Surrogate-model predictions

## baddeleyite-type hafnium oxide, Lu-O pair (Lu_Hf–O_Hf)
estimated HSE06 hybrid DFT results
remark: shallow levels aren't counted
transition level below conduction band (-3/-4): 1.17 eV

## magnesium oxide (MgO) (Fm-3m, No. 225), P-Be pair (P_O–Be_i)
ML-estimated HSE06 hybrid DFT results
remark: shallow levels aren't counted
transition level above valence band (+3/+2): 1.26 eV